Learned estimates of DFT results for known or invented materials

AsPN2 in P63 | ML-HSE06 | net magnetization: 0.00 μB per atom